ML-r2SCAN predicts that a solid solution of mercury in aluminum at a temperature of 750 K has a grain boundary segregation free energy of -0.42 eV.
ML-r2SCAN predicts that a solid solution of sulfur in tungsten at a temperature of 800 K has a grain boundary segregation free energy of -2.89 eV.
ML-r2SCAN gives a solid solution of potassium in nickel at a temperature of 450 K a grain boundary segregation free energy of -2.03 eV.
ML-r2SCAN predicts that a solid solution of yttrium in titanium at a temperature of 500 K has a grain boundary segregation free energy of -0.28 eV.
ML-r2SCAN predicts that a solid solution of iodine in nickel at a temperature of 800 K has a grain boundary segregation free energy of -1.31 eV.
ML-r2SCAN gives a solid solution of oxygen in nickel at a temperature of 900 K a grain boundary segregation free energy of -1.26 eV.
ML-r2SCAN predicts that Se in Ag at 650 K has a grain boundary segregation free energy of -0.32 eV.
ML-r2SCAN predicts that H in Ir at 450 K has a grain boundary segregation free energy of -0.60 eV.
ML-r2SCAN gives a solid solution of cobalt in titanium at a temperature of 850 K a grain boundary segregation free energy of -0.66 eV.
ML-r2SCAN predicts that a solid solution of iodine in copper at a temperature of 750 K has a grain boundary segregation free energy of -1.27 eV.
ML-r2SCAN predicts that Ir in Ni at 750 K has a grain boundary segregation free energy of -0.21 eV.
ML-r2SCAN gives Sn in Pd at 400 K a grain boundary segregation free energy of -0.28 eV.
ML-r2SCAN predicts that a solid solution of fluorine in aluminum at a temperature of 450 K has a grain boundary segregation free energy of -0.78 eV.
ML-r2SCAN predicts that a solid solution of chlorine in tantalum at a temperature of 550 K has a grain boundary segregation free energy of -1.94 eV.
ML-r2SCAN predicts that a solid solution of palladium in aluminum at a temperature of 750 K has a grain boundary segregation free energy of -0.37 eV.
ML-r2SCAN predicts that a solid solution of carbon in tungsten at a temperature of 900 K has a grain boundary segregation free energy of -2.78 eV.